Surrogate-model predictions

estimated HSE06 gives the Li_Hf-N_i pair in polar orthorhombic HfO2 (remark: shallow levels aren't counted) a 0/-1 thermodynamic level (from VBM) of 2.16 eV.
ML-HSE06 gives Se substituting for O paired with Te replacing an O atom in α-Al2O3 (R-3c) (remark: shallow levels aren't counted) a +2/+1 charge-state transition energy above the VBM of 2.27 eV.
ML-estimated HSE06 gives gallium in place of one indium atom next to a V_P vacancy in zinc-blende InP (remark: shallow levels aren't counted) a +1/-1 level, VBM-referenced of 1.19 eV.
ML-estimated HSE06 gives a defect pair of a substitutional Cd impurity at the La site and an interstitial vanadium atom in rhombohedral lanthanum aluminate (remark: shallow levels aren't counted) an ε(0/−1) − E<sub>v</sub> of 4.56 eV.
ML-HSE06 gives the nearest-neighbour pair of substitutional Mg on the Ga site and Ba on the Ga sublattice in wurtzite GaN (remark: shallow levels aren't counted) a ε(+1/0) above the valence band maximum of 0.15 eV.
surrogate HSE06 gives As on Ga's site next to F on O's site in beta-Ga2O3 (C2/m) (remark: shallow levels aren't counted) a ε(+3/+1) above the valence band maximum of 2.17 eV.
estimated HSE06 gives the Sb_Zn-Sc_Zn pair in zinc-blende ZnS (remark: shallow levels aren't counted) a thermodynamic +2/+1 level above the valence band of 2 eV.
ML-estimated HSE06 gives the Ba_Si-C_Si complex in α-quartz SiO2 (remark: shallow levels aren't counted) a (0/-1) level measured from the valence band maximum of 2.65 eV.
ML-HSE06 gives a complex of As on the N site and an Al interstitial in wurtzite AlN (remark: shallow levels aren't counted) a ε(+3/+1) above the valence band maximum of 3.49 eV.
ML-HSE06 predicts that a vacancy of N next to interstitial Na in β-Si3N4 (remark: shallow levels aren't counted) has an energy of the -1/-2 transition above the valence band top of 4.82 eV.
ML-estimated HSE06 gives the Ga-on-As substitution paired with the Y-on-Ga substitution at nearest-neighbour distance in zinc-blende GaAs (remark: shallow levels aren't counted) a (+1/0) level measured from the valence band maximum of 0.21 eV.